Estimated by a model fitted to DFT

Compound & Symmetry & System & Theory & Result \\
\hline
gallium nitride & - & Li dopant on a Ga site neighboring a Sn dopant on a Ga site & estimated HSE06 & binding energy ($\mathrm{Li_{Ga}}$′ + $\mathrm{Sn_{Ga}}^{•}$ -> ($\mathrm{Li_{Ga}}$–$\mathrm{Sn_{Ga}}$)$^{×}$, positive means attraction) 0.63 eV \\
monoclinic zirconium dioxide & - & B dopant on a Zr site neighboring a Ca dopant on a Zr site & ML-estimated HSE06 & binding energy ($\mathrm{B_{Zr}}^{•}$ + $\mathrm{Ca_{Zr}}^{×}$ -> ($\mathrm{B_{Zr}}$–$\mathrm{Ca_{Zr}}$)$^{•}$, positive means attraction) 1.55 eV \\
monoclinic gallium(III) oxide & - & Ga vacancy neighboring a Be interstitial & ML-HSE06 & binding energy ($\mathrm{V_{Ga}}$′ + $\mathrm{Be_{i}}^{••}$ -> ($\mathrm{V_{Ga}}$–$\mathrm{Be_{i}}$)$^{•}$, positive means attraction) 2.66 eV \\
zirconium silicate & I4$_{1}$/amd & Na dopant on a Si site neighboring a Sr dopant on a Zr site & ML-predicted HSE06 & binding energy ($\mathrm{Na_{Si}}$′′′ + $\mathrm{Sr_{Zr}}$′′ -> ($\mathrm{Na_{Si}}$–$\mathrm{Sr_{Zr}}$)′′′′′, positive means attraction) -1.61 eV \\
bixbyite indium(III) oxide & - & F interstitial neighboring a N interstitial & surrogate HSE06 & binding energy ($\mathrm{F_{i}}$′ + $\mathrm{N_{i}}^{•}$ -> ($\mathrm{F_{i}}$–$\mathrm{N_{i}}$)$^{×}$, positive means attraction) 0.84 eV \\
InGaZnO4 & P2/m & Fe on Ga's site next to Si on Zn's site, an ordered alloy & ML-predicted HSE06 & binding energy ($\mathrm{Fe_{Ga}}^{×}$ + $\mathrm{Si_{Zn}}^{••}$ -> ($\mathrm{Fe_{Ga}}$–$\mathrm{Si_{Zn}}$)$^{••}$, positive means attraction) 0.05 eV \\
Si2N2O & Cmc21 & Ti on Si's site next to interstitial Ni & ML-estimated HSE06 & binding energy (neutral pair from neutral constituents, positive means attraction) 0.57 eV \\
2H-tungsten diselenide & - & B dopant on a W site neighboring a Mn interstitial & ML-predicted HSE06 & binding energy ($\mathrm{B_{W}}$′′ + $\mathrm{Mn_{i}}^{••}$ -> ($\mathrm{B_{W}}$–$\mathrm{Mn_{i}}$)$^{×}$, positive means attraction) 3.07 eV \\
alpha-quartz silica & - & F dopant on an O site neighboring a Zn dopant on a Si site & ML-predicted HSE06 & binding energy (neutral pair from neutral constituents, positive means attraction) 6.48 eV \\
zinc oxide & - & Sc dopant on a Zn site neighboring a Sc dopant on a Zn site & ML-estimated HSE06 & binding energy (p-type limit, E$_{F}$ = E$_{v}$, positive means attraction) -0.4 eV \\
gallium arsenide & - & Ca dopant on a Ga site neighboring a Si dopant on a Ga site & ML-HSE06 & binding energy (neutral pair from neutral constituents, positive means attraction) 1.73 eV \\
diamond cubic Si & Fd-3m & interstitial Cl next to interstitial Cu & estimated HSE06 & binding energy (neutral pair from neutral constituents, positive means attraction) 0.88 eV \\